Surrogate-model predictions for real and hypothetical materials (not first-principles results).

Task: estimate the ML-DFT (r2SCAN) result for B-doped Ti at 500 K.
Answer: free energy change per solute atom on segregation from the bulk to grain boundaries -0.42 eV

Q: What does ML-DFT (r2SCAN) give for O-doped Ru at 450 K?
A: The free energy change per solute atom on segregation from the bulk to grain boundaries is -1.49 eV.

Q: What does ML-DFT (r2SCAN) give for Cl-doped Ag at 600 K?
A: The free energy change per solute atom on segregation from the bulk to grain boundaries is -0.49 eV.

Q: What does ML-DFT (r2SCAN) give for Au-doped Al at 650 K?
A: The free energy change per solute atom on segregation from the bulk to grain boundaries is -0.44 eV.

Task: estimate the ML-DFT (r2SCAN) result for I-doped Rh at 600 K.
Answer: free energy change per solute atom on segregation from the bulk to grain boundaries -1.32 eV

Q: What does ML-DFT (r2SCAN) give for La-doped Pd at 650 K?
A: The free energy change per solute atom on segregation from the bulk to grain boundaries is -0.93 eV.

Task: estimate the ML-DFT (r2SCAN) result for Se in Pd at 400 K.
Answer: free energy change per solute atom on segregation from the bulk to grain boundaries -0.80 eV

Q: What does ML-DFT (r2SCAN) give for F-doped Ag at 400 K?
A: The free energy change per solute atom on segregation from the bulk to grain boundaries is -0.66 eV.

Q: What does ML-DFT (r2SCAN) give for C-doped Ni at 500 K?
A: The free energy change per solute atom on segregation from the bulk to grain boundaries is -0.82 eV.

Task: estimate the ML-DFT (r2SCAN) result for Te-doped Pt at 800 K.
Answer: free energy change per solute atom on segregation from the bulk to grain boundaries -0.72 eV

Q: What does ML-DFT (r2SCAN) give for Zr-doped Ni at 700 K?
A: The free energy change per solute atom on segregation from the bulk to grain boundaries is -1.13 eV.

Task: estimate the ML-DFT (r2SCAN) result for I-doped Ru at 600 K.
Answer: free energy change per solute atom on segregation from the bulk to grain boundaries -1.44 eV